Note: every value here is a machine-learned estimate of the named method's result; none was calculated or measured. Some random noise has been added.

The best-site segregation energy (interface minus semiconductor interior) obtained with ML-estimated r2SCAN for Mn at an interstitial site at the plane of contact between LaSi2 (ThSi2 type) and SiGe(001) (remark: an idealized interface) is -1.8 eV.
For the YRh5/Si(110) heterointerface hosting a single Ti interstitial (remark: an idealized interface), the interface segregation energy (lowest-energy interface site minus semiconductor bulk site) at the ML-estimated r2SCAN level of theory is about -2.5 eV.
Entry for an interface between ErBi and Si(111) containing a single Sb atom replacing Si (remark: an idealized interface): ML-estimated r2SCAN segregation energy (dopant energy at the best interface site minus that inside the semiconductor) = -1.3 eV.
Method: ML-estimated r2SCAN; property: best-site segregation energy (interface minus semiconductor interior); structure: Si occupying one Ge site in the interfacial region of HfGe/Ge(110) (remark: an idealized interface); value: 0.2 eV.
The entry for an extra Pt atom between lattice sites at the interface of amorphous Al0.6Hf0.4O1.7 on SiGe(001) (remark: an idealized interface; a learned potential made the glass) records the ML-estimated r2SCAN segregation energy per atom (most stable interface position minus a position inside the semiconductor) as about -0.6 eV.
Applied to the Cu_i defect at the interface between Ti5Si3 and Ge(001) (remark: an idealized interface), ML-estimated r2SCAN gives the segregation energy as -1.9 eV.
System: the Te_Si substitutional defect where YPt2 meets Si(001) (remark: an idealized interface); functional: ML-estimated r2SCAN; dopant segregation energy (best interface site relative to the semiconductor interior, negative if the interface is preferred): about -1.3 eV.
For substitutional N sitting between the TaSi2 film and the SiGe(110) surface (remark: an idealized interface), the segregation energy (best interface site versus semiconductor bulk, negative values favour pile-up) at the ML-estimated r2SCAN level of theory is about -2.4 eV.
For the interfacial segregation energy of the Hf_i defect sitting between the HfNi2Si2 film and the Si(111) surface (remark: an idealized interface), ML-estimated r2SCAN yields -3.64 eV.
The ML-estimated r2SCAN result for the bulk-to-interface transfer energy (dopant energy at the best interface site minus that in the semiconductor) of an extra N atom between lattice sites at the Ni2Ga3 (relaxed from COD 7221118)/Ge(001) interface (remark: an idealized interface) is -1.67 eV.
In the case of an interstitial Sc atom at the buried interface of Zr-covered Ge(001) (remark: an idealized interface), the segregation energy from ML-estimated r2SCAN is about -3.0 eV.
Going by ML-estimated r2SCAN, the segregation energy (energy change on moving the dopant from inside the semiconductor to its most stable interface site) for substitutional B on the Si site sitting between the MoN film and the Si(110) surface (remark: an idealized interface) should be -1.3 eV.
For the segregation energy (best interface site versus semiconductor bulk, negative values favour pile-up) of VNi2 on Ge(001) with an interstitial C atom at the interface (remark: an idealized interface), ML-estimated r2SCAN yields -3.9 eV.
If you need the dopant segregation energy (best interface site relative to the semiconductor interior, negative if the interface is preferred) for interstitial Pt at the amorphous Al2Si2O7/Ge(001) interface (remark: an idealized interface; a learned potential made the glass), ML-estimated r2SCAN gives -1.62 eV.
